Approximate values from a learned model for possibly hypothetical materials (not calculations):

Formula  Symmetry  Case  Theory  Remark  Result
ordered Sr0.75Ba0.25S  #141  -  ML-r²SCAN and r²SCAN+rVV10  -  static dielectric constant 11.4
Cu47PdGe6  #174  -  ML-PBEsol  -  shear modulus 51 GPa
a-Si0.59Sr0.33Ta0.08O0.983N0.484  -  -  an ML model of a learned potential  -  density 3.85 g/cm³
AsFeP  P-62m  -  ML-r2SCAN  -  predicted band gap 0.05 eV
RaNiCr2O8  #12  at 300 K  ML-r²SCAN+U  -  isotopically pure lattice thermal conductivity 1.64 W/(m K)
(01-12)-oriented ReGe2B2Ir13 surface  #143  -  ML-r2SCAN  -  surface energy 2.36 J/m²
amorphous 44BaO-24TiO2-20HfO2-12SiO2 (mol%)  -  -  ML-r²SCAN+rVV10  a learned potential made the glass  formation energy -3.40 eV/atom
Ir2Rh3Ni2  #2  -  ML-r2SCAN  -  shear modulus 140 GPa
Nb2Ru3Ni3Li4O16  #8  -  ML-r²SCAN+U  -  formation energy -1.88 eV per atom
interface of GaSb0.3125As0.6875 with InP0.75As0.25, (001) orientation, at the in-plane lattice constant of ZnTe  -  -  ML-HSE06 + spin-orbit coupling  this method failed a lab check  hole barrier from the first layer into the second 0.62 eV
Au3V electrode on a-HfSiO4  -  -  ML-r2SCAN  a learned potential made the glass  unrelaxed work of separation 0.51 J/m²
Ca3AlP3  P63/m  -  ML-r2SCAN  -  mean electron effective mass 0.65 electron masses